# Approximate values from a learned model

Sr0.5Pb0.5SnO3/KTaO3 on GdScO3(001); an ML model of a dielectric-dependent hybrid + SOC (remark: this method failed a lab check); conduction band discontinuity ΔE_c (positive if higher in the second layer): -0.30 eV
KSbO3/KTa0.25Nb0.75O3 on KTaO3(001); an ML model of a dielectric-dependent hybrid + SOC (remark: this method failed a lab check); conduction band discontinuity ΔE_c (positive if higher in the second layer): 1.93 eV
β-AlGaO₃/β-AlIn₀.₂₅Ga₀.₇₅O₃ heterojunction on β-Ga₂O₃(010); an ML model of a dielectric-dependent hybrid + SOC (remark: this method failed a lab check); conduction band discontinuity ΔE_c (positive if higher in the second layer): -0.47 eV
β-Ga₂O₃/β-(Al₀.₆₂₅Ga₀.₃₇₅)₂O₃ heterojunction on β-Al₀.₅In₀.₂₅Ga₁.₂₅O₃(2̄01); an ML model of a dielectric-dependent hybrid + SOC (remark: this method failed a lab check); conduction band discontinuity ΔE_c (positive if higher in the second layer): 1.01 eV
Sr₀.₅Ca₀.₅HfO₃/Ba₀.₅Sr₀.₅Hf₀.₂₅Ti₀.₇₅O₃ heterojunction on LaYO₃(001); an ML model of a dielectric-dependent hybrid + SOC (remark: this method failed a lab check); conduction band discontinuity ΔE_c (positive if higher in the second layer): -2.34 eV
Ba₀.₅Pb₀.₅TiO₃/Sr₀.₅Pb₀.₅SnO₃ heterojunction on Ba₀.₅Pb₀.₅TiO₃(001); an ML model of a dielectric-dependent hybrid + SOC (remark: this method failed a lab check); conduction band discontinuity ΔE_c (positive if higher in the second layer): 0.48 eV
KNbO₃/LaAl₀.₅In₀.₅O₃ heterojunction on SrSn₀.₅Ti₀.₅O₃(001); an ML model of a dielectric-dependent hybrid + SOC (remark: this method failed a lab check); conduction band discontinuity ΔE_c (positive if higher in the second layer): 3.22 eV
PbHfO₃/LaGa₀.₇₅Sc₀.₂₅O₃ heterojunction on LaGa₀.₇₅Sc₀.₂₅O₃(001); an ML model of a dielectric-dependent hybrid + SOC (remark: this method failed a lab check); conduction band discontinuity ΔE_c (positive if higher in the second layer): 2.28 eV
KNb₀.₇₅Sb₀.₂₅O₃/AgTaO₃ heterojunction on PrScO₃(001); an ML model of a dielectric-dependent hybrid + SOC (remark: this method failed a lab check); conduction band discontinuity ΔE_c (positive if higher in the second layer): 0.71 eV
SrTiO₃/YAl₀.₂₅In₀.₇₅O₃ heterojunction on LSAT(001); an ML model of a dielectric-dependent hybrid + SOC (remark: this method failed a lab check); conduction band discontinuity ΔE_c (positive if higher in the second layer): 1.80 eV
KNb₀.₇₅Sb₀.₂₅O₃/Ba₀.₅Sr₀.₅Hf₀.₂₅Ti₀.₇₅O₃ heterojunction on KSbO₃(001); an ML model of a dielectric-dependent hybrid + SOC (remark: this method failed a lab check); conduction band discontinuity ΔE_c (positive if higher in the second layer): 0.56 eV
β-AlGaO₃/β-Al₀.₇₅In₀.₂₅GaO₃ heterojunction on β-Al₀.₅Ga₁.₅O₃(001); an ML model of a dielectric-dependent hybrid + SOC (remark: this method failed a lab check); conduction band discontinuity ΔE_c (positive if higher in the second layer): -0.52 eV
β-(In₀.₂₅Ga₀.₇₅)₂O₃/β-(In₀.₁₂₅Ga₀.₈₇₅)₂O₃ heterojunction on β-Ga₂O₃(010); an ML model of a dielectric-dependent hybrid + SOC (remark: this method failed a lab check); conduction band discontinuity ΔE_c (positive if higher in the second layer): 0.27 eV
SrZrO₃/KNbO₃ heterojunction on LaAlO₃(001); an ML model of a dielectric-dependent hybrid + SOC (remark: this method failed a lab check); conduction band discontinuity ΔE_c (positive if higher in the second layer): -2.54 eV
KTa₀.₂₅Sb₀.₇₅O₃/BaSnO₃ heterojunction on YLuO₃(001); an ML model of a dielectric-dependent hybrid + SOC (remark: this method failed a lab check); conduction band discontinuity ΔE_c (positive if higher in the second layer): 0.55 eV
LaGaO₃/CaHf₀.₅Ti₀.₅O₃ heterojunction on LaGaO₃(001); an ML model of a dielectric-dependent hybrid + SOC (remark: this method failed a lab check); conduction band discontinuity ΔE_c (positive if higher in the second layer): -0.98 eV
SrHfO3/LaSc0.75Y0.25O3 on Ba0.5Sr0.5TiO3(001); an ML model of a dielectric-dependent hybrid + SOC (remark: this method failed a lab check); conduction band discontinuity ΔE_c (positive if higher in the second layer): 0.56 eV
SrZr₀.₇₅Hf₀.₂₅O₃/KTaO₃ heterojunction on SrZrO₃(001); an ML model of a dielectric-dependent hybrid + SOC (remark: this method failed a lab check); conduction band discontinuity ΔE_c (positive if higher in the second layer): -1.94 eV
Ba₀.₅Pb₀.₅ZrO₃/SrSnO₃ heterojunction on LaAl₀.₅Y₀.₅O₃(001); an ML model of a dielectric-dependent hybrid + SOC (remark: this method failed a lab check); conduction band discontinuity ΔE_c (positive if higher in the second layer): -0.82 eV
β-(Al₀.₇₅In₀.₂₅)₂O₃/β-(In₀.₁₂₅Ga₀.₈₇₅)₂O₃ heterojunction on β-Al₀.₅Ga₁.₅O₃(010); an ML model of a dielectric-dependent hybrid + SOC (remark: this method failed a lab check); conduction band discontinuity ΔE_c (positive if higher in the second layer): -1.05 eV
β-Al1.5Ga0.5O3/β-Al0.5In0.25Ga1.25O3 on β-Al1.5Ga0.5O3(−201); an ML model of a dielectric-dependent hybrid + SOC (remark: this method failed a lab check); conduction band discontinuity ΔE_c (positive if higher in the second layer): -1.10 eV
La₀.₅Bi₀.₅Ga₀.₅Sc₀.₅O₃/BaZr₀.₅Ti₀.₅O₃ heterojunction on BaTiO₃(001); an ML model of a dielectric-dependent hybrid + SOC (remark: this method failed a lab check); conduction band discontinuity ΔE_c (positive if higher in the second layer): -0.72 eV
PbZr0.25Ge0.75O3/PbTiO3 on NdGaO3(001); an ML model of a dielectric-dependent hybrid + SOC (remark: this method failed a lab check); conduction band discontinuity ΔE_c (positive if higher in the second layer): -0.47 eV
NaSbO₃/LaGa₀.₂₅Sc₀.₇₅O₃ heterojunction on SrHf₀.₅Ge₀.₅O₃(001); an ML model of a dielectric-dependent hybrid + SOC (remark: this method failed a lab check); conduction band discontinuity ΔE_c (positive if higher in the second layer): 3.95 eV
SrSnO3/Ba0.5Sr0.5HfO3 on LaScO3(001); an ML model of a dielectric-dependent hybrid + SOC (remark: this method failed a lab check); conduction band discontinuity ΔE_c (positive if higher in the second layer): 1.94 eV
β-AlIn0.25Ga0.75O3/β-Al1.5In0.5O3 on β-AlGaO3(−201); an ML model of a dielectric-dependent hybrid + SOC (remark: this method failed a lab check); conduction band discontinuity ΔE_c (positive if higher in the second layer): 0.33 eV
β-Al₁.₂₅In₀.₂₅Ga₀.₅O₃/β-Al₁.₅In₀.₂₅Ga₀.₂₅O₃ heterojunction on β-Ga₂O₃(2̄01); an ML model of a dielectric-dependent hybrid + SOC (remark: this method failed a lab check); conduction band discontinuity ΔE_c (positive if higher in the second layer): 0.24 eV
Ca₀.₅Pb₀.₅Zr₀.₅Hf₀.₅O₃/LaGa₀.₂₅Y₀.₇₅O₃ heterojunction on Y₀.₅Bi₀.₅ScO₃(001); an ML model of a dielectric-dependent hybrid + SOC (remark: this method failed a lab check); conduction band discontinuity ΔE_c (positive if higher in the second layer): 1.04 eV
β-AlGaO₃/β-(In₀.₁₂₅Ga₀.₈₇₅)₂O₃ heterojunction on β-Al₁.₅Ga₀.₅O₃(010); an ML model of a dielectric-dependent hybrid + SOC (remark: this method failed a lab check); conduction band discontinuity ΔE_c (positive if higher in the second layer): -1.49 eV
β-Al₁.₂₅In₀.₅Ga₀.₂₅O₃/β-Al₀.₅In₀.₅GaO₃ heterojunction on β-Ga₂O₃(001); an ML model of a dielectric-dependent hybrid + SOC (remark: this method failed a lab check); conduction band discontinuity ΔE_c (positive if higher in the second layer): -0.47 eV
NaSbO₃/Ba₀.₅Sr₀.₅Sn₀.₅Ti₀.₅O₃ heterojunction on Ba₀.₅Pb₀.₅TiO₃(001); an ML model of a dielectric-dependent hybrid + SOC (remark: this method failed a lab check); conduction band discontinuity ΔE_c (positive if higher in the second layer): 2.58 eV
Sr0.5Ca0.5SnO3/BaHf0.5Ti0.5O3 on LaInO3(001); an ML model of a dielectric-dependent hybrid + SOC (remark: this method failed a lab check); conduction band discontinuity ΔE_c (positive if higher in the second layer): 0.61 eV